Rh (space group Im-3m), dilute Ba solute
functional: ML-r2SCAN
heat of solution from its element: 4.00 eV